Q: What does ML-r²SCAN give for Zr₂CuPd (space group P4/mmm, #123)?
A: The Im ε_inter at ħω = 0.75 eV is 57.

Task: estimate the ML-r²SCAN result for GeMoWN₄ (space group Cmc2₁, #36).
Answer: Im ε_inter at ħω = 0.75 eV 1.47